These calculated values have been blurred a little, so none is exact

formula	symmetry	system	theory	remark	result
monoclinic zirconium(IV) oxide	-	lanthanum–fluorine defect pair (La_{Zr}–F_{O})	approximate hybrid DFT (HSE06)	at or just beyond a band edge in HSE06	(0/2-) transition level above the valence band 5.41 eV
wurtzite AlN	P63mc	Hf on Al's site next to Si on Al's site	approximate hybrid DFT (HSE06)	-	(0/-) acceptor level above the valence band 4.89 eV
bixbyite scandium sesquioxide	-	zirconium–nitrogen defect pair (Zr_{Sc}–N_{O})	approximate hybrid DFT (HSE06)	-	(3+/2+) triple donor level above the valence band 1.7 eV
rutile titanium(IV) oxide	P4₂/mnm	magnesium–gallium defect pair (Mg_{Ti}–Ga_{Ti})	approximate hybrid DFT (HSE06)	sensitive to the host's soft mode; Ga_Ti–Mg_Ti(0) may not be converged	(0/3-) transition level above the valence band 0.13 eV
2H-MoS2	P63/mmc	O on S's site next to Ti on Mo's site	approximate hybrid DFT (HSE06)	-	(-/2-) double acceptor level above the valence band 1.11 eV
zinc-blende indium monophosphide	-	carbon–carbon defect pair (C_{P}–C_{P})	approximate hybrid DFT (HSE06)	-	(2+/2-) transition level above the valence band 0.32 eV
α-quartz SiO2	P3221	Hf on Si's site next to interstitial F	approximate hybrid DFT (HSE06)	Hf_Si–F_i(+1) can rearrange into a lower defect; the host may rearrange around Hf_Si–F_i(0); Hf_Si–F_i can rearrange into a lower defect; the host may rearrange around Hf_Si–F_i(+1)	(+/0) donor level above the valence band 1.28 eV
orthorhombic hafnium(IV) oxide	Pca2₁	hydrogen in an interstitial position	approximate hybrid DFT (HSE06)	-	(+/-) transition level above the valence band 4.06 eV
cubic BAs	F-43m	C on As's site next to a vacancy of B	approximate hybrid DFT (HSE06)	-	(0/-) acceptor level above the valence band 0.87 eV
diamond cubic Si	Fd-3m	Au on Si's site next to In on Si's site	approximate hybrid DFT (HSE06)	-	(-/2-) double acceptor level above the valence band 1.52 eV
wurtzite zinc monoxide	P6₃mc	lithium–nitrogen defect pair (Liᵢ–N_{O})	approximate hybrid DFT (HSE06)	-	(+/0) donor level above the valence band 0.73 eV
wurtzite GaN	P63mc	As on N's site next to Li on Ga's site	approximate hybrid DFT (HSE06)	As_N–Li_Ga(+4) can rearrange into a lower defect; As_N–Li_Ga(+4) may not be converged; As_N–Li_Ga(+2) can rearrange into a lower defect; As_N–Li_Ga(+2) has rearranged away from the named sites; As_N–Li_Ga can rearrange into a lower defect; a lower state of As_N–Li_Ga(+4) may be missing	(4+/2+) transition level above the valence band 0.28 eV
zinc-blende gallium monophosphide	F4̄3m	vacancy–zinc defect pair (v_{Ga}–Zn_{Ga})	approximate hybrid DFT (HSE06)	Zn_Ga–v_Ga can rearrange into a lower defect	(3-/4-) transition level above the valence band 0.96 eV
hexagonal lanthanum sesquioxide	P3̄m1	oxygen–hafnium defect pair (Oᵢ–Hf_{La})	approximate hybrid DFT (HSE06)	-	(2+/+) double donor level above the valence band 0.85 eV
diamond-cubic Ge	Fd-3m	Ga on Ge's site next to a vacancy of Ge	approximate hybrid DFT (HSE06)	-	(2-/3-) triple acceptor level above the valence band 0.29 eV
orthorhombic disilicon dinitride oxide	Cmc2₁	missing silicon atom	approximate hybrid DFT (HSE06)	v_Si(-3) may not be converged; v_Si(-4) may not be converged; v_Si can rearrange into a lower defect	(3-/4-) transition level above the valence band 4.33 eV